{"compound": "CsMg2Np2Ag2Te10", "space_group": "P-1", "method": "ML-r2SCAN+rVV10", "interband ε_2 at 2 eV": 5.92}
{"compound": "TlP3O8", "space_group": "P21/m", "method": "ML-r2SCAN meta-GGA", "splitting of the top two valence bands [eV]": 0.000}
{"compound": "Ru2Si3", "space_group": "Pbcn", "system": "P on Si's site, in the growth that favours it most", "method": "ML-r2SCAN with HSE06 band edges", "remark": "further charges may be stable", "formation energy in the 0 charge state with the Fermi level at the valence band maximum [eV]": 0.98}
{"compound": "LiCo3Ni4Si14", "space_group": "C2/m", "method": "ML-r2SCAN meta-GGA", "wavelength of the reflectance dip [nm]": 656}
{"compound": "Na3CuB4O8", "space_group": "P1", "method": "ML-r2SCAN meta-GGA", "density ρ [g/cc]": 2.86}
{"compound": "MgCaTe2", "space_group": "R3m", "method": "ML-r2SCAN+rVV10 and r2SCAN", "peak electromechanical coupling k² of the shear thickness mode [%]": 4.0}
{"compound": "AlN", "space_group": "Pm-3n", "system": "point defect Mg_Al", "method": "ML-r2SCAN, against HSE06's band edges", "deepest defect level measured from the nearest band edge [eV]": 1.36}
{"compound": "Hg6Si2S7", "space_group": "C2/m", "system": "T = 300 K", "method": "ML-r2SCAN meta-GGA", "median mean free path Λ of thermal energy carriers [nm]": 15.4}
{"compound": "MgTi3Cu4", "space_group": "R-3m", "method": "ML-r2SCAN meta-GGA", "abs(P(E_F)) [%]": 2.6}
{"compound": "NaNbF6", "space_group": "P42/mcm", "method": "ML-r2SCAN meta-GGA", "m_e* (DOS) [m0]": 27}
{"compound": "KLa7P15", "space_group": "Pnma", "method": "ML-r2SCAN+rVV10", "elastic stiffness constant C44 [GPa]": 33.7}
{"compound": "a-Al–Fe–B (55 at.% Al, 10 at.% Fe and 35 at.% B)", "method": "ML-r2SCAN meta-GGA", "remark": "a learned potential made the glass", "average bond distance [Å]": 2.488}